compound  space group  system  theory  remark  result
a-La$_{32}$B$_{29}$Co$_{25}$Ta$_{14}$  -  -  ML-DFT (r2SCAN)  a learned potential made the glass  ΔE$_{form}$ -0.11 eV/atom
rhombohedral Li$_{7}$NbO$_{6}$  R3, No. 146  neutral O-site vacancy, O-rich regime  ML-DFT (r2SCAN)  -  energy of formation 6.85 eV
Cs2PdI2Cl4  I4/mmm, no. 139  (103) slab  ML-r2SCAN+rVV10  -  E$_{vac}$ − E$_{VBM}$ 6.22 eV
Al$_{0.4375}$Ga$_{0.5625}$As/In$_{0.5}$Al$_{0.25}$Ga$_{0.25}$As$_{0.25}$P$_{0.75}$ heterojunction grown on Si$_{0.78125}$Ge$_{0.21875}$(001)  -  -  ML-HSE06 + SOC  this method failed a lab check  VBO (Al$_{0.4375}$Ga$_{0.5625}$As relative to In$_{0.5}$Al$_{0.25}$Ga$_{0.25}$As$_{0.25}$P$_{0.75}$) 0.20 eV